Values estimated by a neural network for known or invented materials (not calculations)

ML-r2SCAN run on Al2PtRu (P4/mmm) finished: interband ε2 (0.5 eV) = 16.9
ML-r2SCAN run on AuCoSr (Fmmm) finished: interband ε2 (0.5 eV) = 30.6
ML-r2SCAN run on Gd3FeSi2 (Pnma) finished: interband ε2 (0.5 eV) = 32.4
ML-r2SCAN run on La2Pt4Zn5 (Fmmm) finished: interband ε2 (0.5 eV) = 76
ML-r2SCAN run on Co3Ni3RuTi5 (Ima2) finished: interband ε2 (0.5 eV) = 71
ML-r2SCAN run on La2Ag4Zn3Al (P-4m2) finished: interband ε2 (0.5 eV) = 108
ML-r2SCAN run on K4Sc3Ti (I4/mmm) finished: interband ε2 (0.5 eV) = 34.5
ML-r2SCAN run on La10Al3Cu6Ag5 (C222) finished: interband ε2 (0.5 eV) = 84